# A fitted model's guesses for materials that may not exist (not simulated directly)

ML-r2SCAN+rVV10 run on HgCoBiI (mercury cobalt bismuth iodide) [Pmma, no. 51], (111) face finished: ionization potential (IP) = 4.87 eV
ML-r2SCAN run on ZrZn [P4/nmm] finished: intrinsic resistivity at 300 K = 29.0 uOhm cm
ML-r2SCAN run on Si0.67Sn0.21Hf0.12O2 glass (remark: a learned potential made the glass) finished: static relative permittivity = 6.36
ML-HSE06 + spin-orbit coupling run on junction between InxAl1−xAs (x = 0.125) and In0.125Ga0.875As0.375P0.625 (substrate: GaAs(001)) (remark: this method failed a lab check) finished: band offset CBM(In0.125Ga0.875As0.375P0.625) − CBM(In0.125Al0.875As) = 0.06 eV
ML-r2SCAN+rVV10 run on BiSb(PO4)2 [Pnma] finished: bulk modulus B_0 = 56 GPa
ML-r2SCAN+rVV10 run on Ir(001) on RhSi(001) (FeSi structure) (remark: this method failed a lab check) finished: work of separation (WoS) = 4.62 J/m²
ML-r2SCAN run on RaAl4As2O10(010) slab [P-1, no. 2] finished: ionization potential (IP) = 5.94 eV
ML-r2SCAN with HSE06's shift run on Sb0.75Co0.21Zn0.04 glass (remark: a learned potential made the glass; this method failed a lab check) finished: predicted Tauc-plot optical bandgap = 1.02 eV